Surrogate-model predictions

Formula	Theory	Remark	Work of separation [J/m²]
ZrGe(001)/Ta2AlC(0001) junction	estimated r²SCAN+rVV10	-	3.99
Sn2S3(001)/MgO(100) junction	estimated r²SCAN+rVV10	-	0.36
Sc(0001) on N-ended Ti3AlN(001) (antiperovskite structure)	estimated r²SCAN+rVV10	this method has passed no lab check, and failed one on pairs that react	3.11
Si(111)/hexagonal GaN(0001)A junction	estimated r²SCAN+rVV10	-	3.53
Nb3S4(10-10)/SnTe(100) junction	estimated r²SCAN+rVV10	this method failed a lab check: work of separation	1.12
ScPd3(100)/CaZrO3(100) junction	estimated r²SCAN+rVV10	this method failed a lab check: work of separation	1.77
Ti2AlC(0001)/AlGaAs2(100) [zincblende (110)] junction	estimated r²SCAN+rVV10	this method failed a lab check: work of separation	3.03
TiS2(0001)/BaGeF6(11-20) junction	estimated r²SCAN+rVV10	-	0.23
HfN(100)/hexagonal Co(10-10) junction	estimated r²SCAN+rVV10	-	3.3
Pm-3m BaNbO3(100) on Pm-3m SrMg(100)	estimated r²SCAN+rVV10	-	2.34
PrCd(100)/AlNbO4(20-1) junction	estimated r²SCAN+rVV10	this method failed a lab check: work of separation	1.86
Im-3m V(110) on C2/m MgV2O6(001)	estimated r²SCAN+rVV10	this method failed a lab check: work of separation	3.3
TiIr3(110)/monoclinic MoO2(010) junction	estimated r²SCAN+rVV10	-	2.32
PtSn2(111)/perovskite CaSnO3(010) junction	estimated r²SCAN+rVV10	this method failed a lab check: work of separation	1.06
Zr2Se(010)/Cu2ZnSiS4(010) junction	estimated r²SCAN+rVV10	this method failed a lab check: work of separation	1.67
CuPd(110) on TiO2-ended BaTiO3(001) (cubic perovskite structure)	estimated r²SCAN+rVV10	this method failed a lab check: a work of adhesion's change between two substrates	1.42
AgMg(110) on lithiophosphate-structured Li3PO4(010)	estimated r²SCAN+rVV10	this method failed a lab check: a work of adhesion's change between two substrates	0.53
Cu(111)/CdAs2O6(10-11) junction	estimated r²SCAN+rVV10	this method failed a lab check: work of separation	1.19
TaB(010)/CdTe(100) junction	estimated r²SCAN+rVV10	this method failed a lab check: work of separation	2.45
PaN(100)/Ag2O(100) junction	estimated r²SCAN+rVV10	this method failed a lab check: work of separation	4.6
Mo2N(101)/cubic C(110) junction	estimated r²SCAN+rVV10	this method failed a lab check: work of separation	5.85
Ni2In3(01-11)/Mo(100) junction	estimated r²SCAN+rVV10	-	3.79
Sc(0001) on N-terminated TaN(11−21) (ε-TaN type)	estimated r²SCAN+rVV10	this method has passed no lab check, and failed one on pairs that react	4.47
Im-3m Fe(110) on R-3m Sb2Te3(0001)	estimated r²SCAN+rVV10	this method failed a lab check: work of separation	1.45
Ga2Te5(121)/Cu2CdGeSe4(001) junction	estimated r²SCAN+rVV10	-	0.37
tetragonal PbTiO3(100)/YSF(10-10) junction	estimated r²SCAN+rVV10	-	0.67
Fm-3m Rb2SnCl6(100) on P-421m BaS3(100)	estimated r²SCAN+rVV10	-	0.31
Pnma SrCO3(001) on Pnna BiNbO4(010)	estimated r²SCAN+rVV10	-	1.33
TaB(001)/tetragonal GeO2(100) junction	estimated r²SCAN+rVV10	this method failed a lab check: work of separation	2.67
Cu2GeTe3(010)/CuInSe2(101) junction	estimated r²SCAN+rVV10	this method failed a lab check: work of separation	0.37
I4/mmm In(101) on P-3m1 Ba3MgNb2O9(0001)	estimated r²SCAN+rVV10	this method failed a lab check: work of separation	1.02
Pb(001) on molybdenum disilicide-structured WSi2(001)	estimated r²SCAN+rVV10	this method has passed no lab check, and failed one on pairs that react	1.5